ML estimates.

When Tb2Al4Ga2CuRh in P3m1 is calculated with ML-r2SCAN (remark: 4f levels left out), the predicted band gap is 0.0 eV.
When C8H8OS in P2_1/c is calculated with ML-r2SCAN, the electronic permittivity is 3.1.
We ran ML-r²SCAN+U on PbV2O7 in Pbca and found that its shear modulus is 22 GPa.
When Sr4BeSi3B2O14 in P1 is calculated with ML-r2SCAN, the predicted band gap is 5.7 eV.